crystal	theory	remark	electron barrier height [eV]
Co2MnAl (100) on an InAs (100) substrate	ML-r²SCAN+rVV10 with HSE06 band edges	this method failed a lab check	-0.1
PdCoO2 (0001) on an AlP (110) substrate	ML-r²SCAN+rVV10 with HSE06 band edges	this method failed a lab check	0.9
Sn (110) on a Ba2ZnN2 (001) substrate	ML-r²SCAN+rVV10 with HSE06 band edges	this method failed a lab check	0.6
P-62m TaN(10-10) on I-4 ZnAl2Se4(100)	ML-r²SCAN+rVV10 with HSE06 band edges	this method failed a lab check	1.5
HfIr3 (100) on a SnO (001) substrate	ML-r²SCAN+rVV10 with HSE06 band edges	this method failed a lab check	0.0
ThP (100) on a Ba3Nb2O8 (01-12) substrate	ML-r²SCAN+rVV10 with HSE06 band edges	this method failed a lab check	1.1
Ti2InN (0001) on a ZnIn2Te4 (100) substrate	ML-r²SCAN+rVV10 with HSE06 band edges	this method failed a lab check	0.9
WB2 (0001) on a hexagonal CdSe (10-10) substrate	ML-r²SCAN+rVV10 with HSE06 band edges	this method failed a lab check	-0.1
Mg (0001) on a SnO2 (100) substrate	ML-r²SCAN+rVV10 with HSE06 band edges	this method failed a lab check	-0.7
Nb (110) on a cubic CdSe (111)A substrate	ML-r²SCAN+rVV10 with HSE06 band edges	this method failed a lab check	-0.1
HfTe3 (001) on a BaZnF4 (110) substrate	ML-r²SCAN+rVV10 with HSE06 band edges	this method failed a lab check	3.9
P4/mmm TiAl(110) on R-3m LiCoO2(0001)	ML-r²SCAN+rVV10 with HSE06 band edges	this method failed a lab check	1.8
Fm-3m Ni(100) on Ia-3d Y3Al5O12(110)	ML-r²SCAN+rVV10 with HSE06 band edges	this method failed a lab check	2.5
Ir (110) on a BPO4 (100) substrate	ML-r²SCAN+rVV10 with HSE06 band edges	this method failed a lab check	3.1
V3B2 (100) on a MgPSe3 (0001) substrate	ML-r²SCAN+rVV10 with HSE06 band edges	this method failed a lab check	1.5
V (111) on a Li3P (0001) substrate	ML-r²SCAN+rVV10 with HSE06 band edges	this method failed a lab check	-0.2